# Approximate values from a learned model for real and hypothetical materials (not simulated directly)

ML-r2SCAN run on Al in I4/mmm, dilute Ti solute finished: heat of solution with respect to the pure elemental solute = -1.14 eV